Estimates, from a fitted model

Columns: ML-estimated formation energy [eV/atom]; ML-estimated Youngs modulus [GPa]; ML-estimated thermal conductivity [W/mK]
Cr₅Ge₃ = -0.12 170 2.67
RhMg₉ = -0.15 65 38.2
Sm₃B₂P₅ = -1.1 130 3.41
Ir₂Cu = 0.06 325 52
Ce₁.₅₉Ti₀.₄₁O₄ = -3.7 205 4.77
Fe₃K₂O₄ = -1.6 81 4.05
MoCdSr₂O₆ = -2.5 129 2.12
BeK₂H₄ = -0.35 29.6 3.62
SO = -0.9 16.5 4.33
CaP2 = -0.9 80 2.90
Sc3Fe6Cu6Au2 = -0.20 146 15.6
HgBr₀.₉Cl₀.₁ = -0.54 19.4 0.399
Mn₂Mg₃Ge₃F₂₂ = -3.1 79 2.35
In₁₀Ca₆S₂₁ = -1.3 63 1.72
Ir₀.₉₆Fe₀.₀₄O₂ (P4₂/mnm) = -0.9 249 73
Hf2Ir = -0.78 123 12.7